Surrogate-model predictions for materials that may not exist (not first-principles results)

Formula & Symmetry & Theory & G [GPa] \\
\hline
ZnV(PO$_{4}$)$_{2}$ & R3 & ML-r2SCAN+U & 49 \\
MnRuN$_{2}$ & P$\bar{4}$m2 & ML-r2SCAN & 53 \\
Sc$_{9}$Ta$_{2}$Fe$_{3}$Ru$_{6}$ & Imm2 & ML-r2SCAN & 64 \\
K$_{3}$TlTaO$_{3}$F$_{3}$ & R3c & ML-r2SCAN+rVV10 & 16.7 \\